Approximate values from a learned model for possibly hypothetical materials.

Q: What does ML-DFT-HSE06 give for Ag2Hf12O25 in P1?
A: The high-frequency relative permittivity is 4.2.

Q: What does ML-DFT-r2SCAN give for the (In_Al + Al_In) defect complex in Al5In2 in Ibam (charge: 0)?
A: The site-exchange energy for two neighboring atoms is 0.1 eV.

Q: What does ML-r²SCAN+rVV10 with HSE06 band edges give for P63/mmc Al5C3N(0001) on Fm-3m NaBr(100), fit 3?
A: The VBO (Al5C3N relative to NaBr) is 2.2 eV.

Task: estimate the ML-r²SCAN+rVV10 result for Ti(0001) on SiC(110) (zinc blende structure) (remark: this method failed a lab check).
Answer: interfacial cleavage energy 4.6 J m⁻²

Q: What does ML-DFT-r2SCAN give for the (013) face of AsGePZn in I2_12_12_1?
A: The surface energy γ is 0.9 J m⁻².

Q: What does ML-r²SCAN+rVV10 with HSE06 band edges give for monolayer Bi2Te3 on Ca2N (remark: this method failed a lab check)?
A: The Schottky barrier height for electrons is -0.8 eV.

Task: estimate the ML-r²SCAN+rVV10 result for Rb6Zr2SnP6 in Ibam.
Answer: electron band mass 1.6 m₀

Q: What does ML-DFT-PBEsol give for Mg2NbB6 in Cmmm?
A: The shear modulus μ is 163 GPa.

Task: estimate the ML-r²SCAN+rVV10 result for a-Zr0.76Ta0.12Hf0.12O2.06 (remark: a learned potential made the glass).
Answer: density 6.4 g/cm^3

Task: estimate the ML model of a dielectric-dependent hybrid with spin–orbit coupling result for the PbTi0.75Zr0.25O3–Pb0.5Ba0.5TiO3 heterointerface, (001) orientation, at the in-plane lattice constant of K0.5Na0.5TaO3 (remark: this method failed a lab check).
Answer: CBO (Ba0.5Pb0.5TiO3 relative to PbZr0.25Ti0.75O3) 0.0 eV

Q: What does ML-r²SCAN+rVV10 give for the (0001) face of Al2Ni5Sb2 in P-3m1?
A: The work function Φ is 4.6 eV.

Q: What does ML-r²SCAN+rVV10 give for the (130) surface of Ga3As3PdO14 in Imm2?
A: The E_vac − E_VBM is 7.7 eV.

Q: What does ML-DFT-r2SCAN give for the (311) face of Suzuki-type Cl8MgNa6?
A: The surface energy γ is 0.3 J m⁻².

Task: estimate the ML-r²SCAN+rVV10 result for a-Ge0.44Te0.33Sb0.23 (remark: a learned potential made the glass).
Answer: density 5.7 g/cm^3

Q: What does ML-r²SCAN+U+rVV10 give for Mn2SnCl6 in P-31m?
A: The electron band mass is 1.5 m₀.

Task: estimate the ML-r²SCAN with HSE06's shift result for a-Ba0.56Ti0.17La0.16Ta0.11O1.42 (remark: a learned potential made the glass; this method failed a lab check).
Answer: estimated Tauc gap 4.7 eV